# Properties predicted by machine learning for possibly hypothetical materials

## InGaP₂(100) [P4̄m2] [zincblende (110)]/boron nitride (0001) [P6₃/mmc] junction
ML-r2SCAN+rVV10 with HSE06 band edges results
valence-band edge of InGaP₂ above that of BN: 1.4 eV